Predictions of a model fitted to DFT for possibly hypothetical materials.

formula; symmetry; case; method; remark; result
Fe3Sn on amorphous ZrO2; -; -; ML-r2SCAN; a learned potential made the glass; unrelaxed W_sep 0.45 J/m^2
cubic GaN (110) on top of cubic CaTe (100); -; -; ML-r2SCAN+rVV10; this method failed a lab check; interface separation energy 0.76 J/m^2
glassy Y/Al-doped SiO2 (17 cation % Y and 4 cation % Al); -; -; ML-r2SCAN; a learned potential made the glass; ΔE_form -3.06 eV atom⁻¹
Ag7HgZrNb7O24; R3; -; ML-r2SCAN; -; high-frequency dielectric constant ε∞ (r2SCAN) 6.13
RuHf7O16; Pbcm; oxygen vacancy (VO); ML-DD-RSH-CAM; further charges may be stable; (+1/0) donor level above the valence band 2.85 eV
amorphous Fe75B15Zr10; -; -; ML-r2SCAN; "a learned potential made the glass; the modulus is about 15% above a fully relaxed glass's"; Young's modulus of elasticity 146 GPa
CaCuIn2; Cmcm; -; ML-r2SCAN; -; formation enthalpy -0.40 eV atom⁻¹
glassy germanium-arsenic-sulfur (21 at.% Ge, 51 at.% As and 28 at.% S); -; -; ML-r2SCAN with HSE06's shift; "a learned potential made the glass; this method failed a lab check"; predicted Tauc band gap 1.07 eV
Cu2BaGeSe2S2; Pc; temperature: 300; ML-r2SCAN; -; r2SCAN-BTE orientationally averaged lattice thermal conductivity at 300 K in the isotopically pure limit 0.98 W m⁻¹ K⁻¹
Mg2GeO4; Pnma; Cl on O's site; ML-r2SCAN with HSE06 band edges; further charges may be stable; (+1/0) donor level above the valence band 4.39 eV
Ni5Li3Te10; P1; -; ML-r2SCAN+U+rVV10; -; shear modulus 20.6 GPa
amorphous SiO2/HfO2 with an oxide layer of 75% Yb and 25% Hg; -; -; ML-r2SCAN; "a learned potential made the glass; this method failed a lab check; the HfO2 is largely crystalline"; Vt shift -0.550 V